Surrogate-model predictions

ML-HSE06 gives a chlorine atom at an interstitial site paired with an extra, interstitial potassium atom in germanium a complex binding energy for total charge 0 of 0.41 eV.

estimated HSE06 gives a complex of a barium atom occupying an aluminum site and substitutional carbon on the oxygen sublattice in θ-Al2O3 a pair binding energy (Ba_Al(0) + C_O(+4) → Ba_Al–C_O(+4)) of 4.05 eV.

ML-predicted HSE06 gives H at an interstitial site next to Si on the N sublattice in wurtzite GaN (remark: shallow levels aren't counted) a +1/0 level, VBM-referenced of 0.72 eV.

estimated HSE06 gives interstitial nitrogen beside substitutional oxygen on the carbon sublattice in diamond (C) a complex binding energy with E_F at the valence band's top of 2.47 eV.

ML-HSE06 gives Ru_int, q = +1 in wurtzite BeO a hopping barrier for long-range diffusion of 1.47 eV.

ML-HSE06 predicts that the first-neighbour pair formed by substitutional As on the Zr site and one In atom in place of a host Zr atom in m-ZrO2 has a binding energy of the pair in charge state -2 of 0.02 eV.

ML-estimated HSE06 gives Ba occupying one B site and Ge at a site normally held by B side by side in h-BN (space group P63/mmc) (remark: shallow levels aren't counted) a transition level for 0/-1 relative to the VBM of 4.13 eV.

surrogate HSE06 predicts that C on Ge's site next to interstitial F in zinc-blende SiGe (an ordered alloy) has a binding energy for all-neutral constituents of 0.34 eV.

ML-estimated HSE06 predicts that Sr on Si's site next to Te on O's site in Si2N2O (space group Cmc21) has a reaction energy gain for Sr_Si(-1) + Te_O(0) → Sr_Si–Te_O(-1) of 2.16 eV.

ML-estimated HSE06 predicts that the B_Si-Lu_Si complex in 4H-SiC (remark: shallow levels aren't counted) has a +1/0 ionization level above the VBM of 0.04 eV.

ML-r2SCAN gives interstitial copper diffusion in HfO2 (space group Pca21) (polar orthorhombic, charge 0) an activation energy for migration of 1.24 eV.

ML-HSE06 gives the Ti_In-Zn_In pair in zinc-blende InP a binding energy with the Fermi level at mid-gap of 0.31 eV.

ML-estimated HSE06 gives P on the Al site paired with Y on the Al site in 2H-AlN (remark: shallow levels aren't counted) a position of the +2/0 level above the VBM of 3.79 eV.

estimated HSE06 predicts that a complex of aluminum in place of one silicon atom and an O_N substitution in β-Si3N4 (remark: shallow levels aren't counted) has a 0/-2 charge-state transition energy above the VBM of 4.79 eV.

estimated HSE06 gives the Ge_In-N_O complex in InGaZnO4 (space group P2/m) (an ordered alloy) (remark: shallow levels aren't counted) a transition level above valence band (+6/+5) of 0.1 eV.

surrogate HSE06 predicts that a nearest-neighbor pair of Na on the Ga site and Be in place of one Ga atom in beta-Ga2O3 (space group C2/m) has a binding energy (positive if they attract) (between neutral defects) of 1.1 eV.